Learned estimates of DFT results

Sr3Ag2Si2 (C2/m); ML-r2SCAN meta-GGA; small-sphere absorption in water over the 700–1350 nm range: 7.93 μm²/μm³
La3YCo2S2 (Cmcm); ML-r2SCAN meta-GGA; small-sphere absorption in water over the 700–1350 nm range: 7.08 μm²/μm³
Zr10Zn3Co2Ir3Pd2 (P4/mmm); ML-r2SCAN meta-GGA; small-sphere absorption in water over the 700–1350 nm range: 4.99 μm²/μm³
Sc2In2SnP2S (P-43m); ML-r2SCAN meta-GGA; small-sphere absorption in water over the 700–1350 nm range: 5.57 μm²/μm³
Hf2Pt2P3 (C2/m); ML-r2SCAN meta-GGA; small-sphere absorption in water over the 700–1350 nm range: 5.16 μm²/μm³
HfLaCdZn (P4mm); ML-r2SCAN meta-GGA; small-sphere absorption in water over the 700–1350 nm range: 4.72 μm²/μm³
La3Pt3Cd (Cmcm); ML-r2SCAN meta-GGA; small-sphere absorption in water over the 700–1350 nm range: 5.81 μm²/μm³
Hg4TeSeS2 (Pm); ML-r²SCAN+rVV10; small-sphere absorption in water over the 700–1350 nm range: 2.37 μm²/μm³